Predictions of a model fitted to DFT

AcCl3 (actinium trichloride) [P6_3/m, No. 176], lithium interstitial defect (Li_{i}), growth conditions most conducive to defect formation | ML-r²SCAN+rVV10 with HSE06 band edges (remark: further charges may be stable) | formation energy (EF = Eg/2): -1.85 eV
Bi3SeNS2 [C2/m, No. 12], carbon substitutional on sulfur (CS), growth conditions most conducive to defect formation | ML-r²SCAN with HSE06 band edges (remark: further charges may be stable) | formation energy (EF = Eg/2): 3.50 eV
MgAl2GeN4 [I-42m, No. 121], silver interstitial defect (Ag_{i}) | an ML model of the study of a defect (r²SCAN, against HSE06's band edges) (remark: further charges may be stable) | mid-gap defect formation energy in the most favourable chemical-potential limit: 6.42 eV
LiBiS2 [Pnnm, No. 58], hydrogen substitutional on sulfur (HS), growth conditions most conducive to defect formation | ML-r²SCAN with HSE06 band edges (remark: further charges may be stable) | formation energy (EF = Eg/2): 0.93 eV
Cu2WS4 (copper tungsten sulfide) [I-42m, No. 121], tantalum substitutional on tungsten (TaW), growth conditions most conducive to defect formation | ML-r²SCAN+rVV10 with HSE06 band edges (remark: further charges may be stable) | formation energy (EF = Eg/2): 0.13 eV
ZnGeN2 (zinc germanium nitride) [Pna2_1, No. 33], silicon substitutional on germanium (SiGe) | an ML model of the study of a defect (r²SCAN, against HSE06's band edges) (remark: further charges may be stable) | mid-gap defect formation energy in the most favourable chemical-potential limit: 0.06 eV
Zn4V2O9 [P21], K on Zn's site, in the growth that favours it most | ML-r²SCAN with HSE06 band edges (remark: further charges may be stable) | formation energy (EF = Eg/2): 1.93 eV
beta-Ca3Al2N4, carbon substitutional on nitrogen (CN), growth conditions most conducive to defect formation | ML-r²SCAN with HSE06 band edges (remark: further charges may be stable) | formation energy (EF = Eg/2): 1.57 eV
CdZnS2 [P-4m2, No. 115], manganese substitutional on zinc (MnZn), growth conditions most conducive to defect formation | ML-r²SCAN with HSE06 band edges (remark: further charges may be stable) | formation energy (EF = Eg/2): -0.13 eV
GeTe (germanium monotelluride) [R3m, No. 160], gold substitutional on germanium (AuGe), growth conditions most conducive to defect formation | ML-r²SCAN+rVV10 with HSE06 band edges (remark: further charges may be stable) | formation energy (EF = Eg/2): 0.08 eV
Ba2AlTaO6 (barium aluminum tantalate) [Fm-3m, No. 225], aluminum antisite on the tantalum site (AlTa), growth conditions most conducive to defect formation | ML-r²SCAN with HSE06 band edges (remark: further charges may be stable) | formation energy (EF = Eg/2): -0.18 eV
Ra4In6O13 [Iba2, No. 45], bromine interstitial defect (Br_{i}) | an ML model of the study of a defect (r²SCAN, against HSE06's band edges) (remark: further charges may be stable) | mid-gap defect formation energy in the most favourable chemical-potential limit: 3.39 eV